Neural-network predictions for possibly hypothetical materials (not calculations):

Calculations on triclinic HgTlV(PO4)2F2 [P-1, No. 2] with ML-HSE06 hybrid DFT yield a predicted band gap of 3.0 eV.
Calculations on monoclinic Ba2B5S9(SH) [P21/c, No. 14] with ML-HSE06 hybrid DFT yield a predicted band gap of 3.6 eV.
Calculations on monoclinic BaCdSeS [Pc, No. 7] with ML-DD-r²SCANH with spin-orbit coupling yield a predicted band gap of 2.9 eV.
With ML-HSE06 hybrid DFT, we obtain for orthorhombic V2NbMoTe8 [Imm2, No. 44] a predicted band gap of 0.0 eV.
With ML-HSE06 hybrid DFT, we obtain for triclinic YTb22TcSe24S24 [P1, No. 1] (remark: 4f levels left out) a predicted band gap of 1.5 eV.
With ML-HSE06 hybrid DFT, we obtain for tetragonal Mn3Co2O8 [I-4, No. 82] a predicted band gap of 2.3 eV.
With ML-HSE06 hybrid DFT, we obtain for tetragonal La7Mg7Sc3 [I41/amd, No. 141] a predicted band gap of 0.0 eV.
With ML-HSEsol, we obtain for orthorhombic BaHf2PbS6 [Pmn21, No. 31] a predicted band gap of 1.9 eV.
Calculations on orthorhombic ThV4Sn4Ge2Pb2O28 [P212121, No. 19] with an ML model of an optimally tuned hybrid with spin-orbit coupling yield a predicted band gap of 4.0 eV.
With ML-G0W0 with spin-orbit coupling, we obtain for C14H15NO4 [P-1] a predicted band gap of 4.8 eV.
With ML-HSE06 hybrid DFT, we obtain for rhombohedral BaIn2PbO7 [R3, No. 146] a predicted band gap of 1.9 eV.
Calculations on tetragonal Mg2Be7Ag2O10 [P41212, No. 92] with ML-HSE06 hybrid DFT yield a predicted band gap of 3.7 eV.
With ML-HSE06 hybrid DFT, we obtain for monoclinic Sr9Tl2Sb4P4N20O9 [Cm, No. 8] a predicted band gap of 2.4 eV.
With ML-HSE06 hybrid DFT, we obtain for LaTiNi2Ge2 [Fdd2] a predicted band gap of 0.0 eV.
With ML-DD-r²SCANH with spin-orbit coupling, we obtain for Mg3ZnHg2S6 [Cmc21] a predicted band gap of 3.2 eV.
With ML-GW (G₀W₀@r²SCAN), we obtain for orthorhombic BaV2O6 (barium metavanadate) [Pbca, No. 61] a predicted band gap of 4.7 eV.
Calculations on AlCd4GaB2Te4As4 [Pmn21] with ML-G0W0 with spin-orbit coupling yield a predicted band gap of 1.4 eV.
With ML-HSE06 hybrid DFT, we obtain for orthorhombic CsIr3Bi8 [Ibam, No. 72] a predicted band gap of 0.0 eV.
With ML-DD-RSH-CAM with spin-orbit coupling, we obtain for monoclinic GeCl2F2 [C2/c, No. 15] a predicted band gap of 9.1 eV.
Calculations on triclinic K3Rb3Lu2Fe2B2O12 [P-1, No. 2] with ML-HSE06 hybrid DFT yield a predicted band gap of 4.1 eV.
Calculations on Y36Bi7Te16Se15 [C2/m] with ML-HSE06 hybrid DFT yield a predicted band gap of 0.0 eV.
Calculations on triclinic Sc3(PdO3)2N2 [P-1, No. 2] with ML-HSE06 hybrid DFT yield a predicted band gap of 0.8 eV.
Calculations on hexagonal KSnAs [P63mc, No. 186] with ML-HSE06 hybrid DFT yield a predicted band gap of 0.9 eV.
With ML-HSE06 hybrid DFT, we obtain for orthorhombic SrGa2SiO3N2 [P212121, No. 19] a predicted band gap of 4.6 eV.
With ML-HSE06 hybrid DFT, we obtain for Rb2NaHgF6 [Fm-3m] a predicted band gap of 0.1 eV.
With ML-HSE06 hybrid DFT, we obtain for orthorhombic KGdThTe6 [Imm2, No. 44] a predicted band gap of 0.0 eV.
Calculations on Ba3TiZnSiP18 [Pnnm] with ML-HSE06 hybrid DFT yield a predicted band gap of 1.2 eV.
With an ML model of an optimally tuned hybrid with spin-orbit coupling, we obtain for orthorhombic Na2ScAlS4 [Cmmm, No. 65] a predicted band gap of 3.3 eV.
With ML-HSE06 hybrid DFT, we obtain for triclinic Y7Pu7Tl14CoS29 [P-1, No. 2] a predicted band gap of 1.6 eV.
With ML-HSE06 hybrid DFT, we obtain for Nb2CrCo3 [R-3m] a predicted band gap of 0.0 eV.
With an ML model of an optimally tuned hybrid with spin-orbit coupling, we obtain for NaCa3VN4 [P-1] a predicted band gap of 3.3 eV.
With ML-G0W0 with spin-orbit coupling, we obtain for orthorhombic Ag2CdSiTe4 [Pmn21, No. 31] a predicted band gap of 1.2 eV.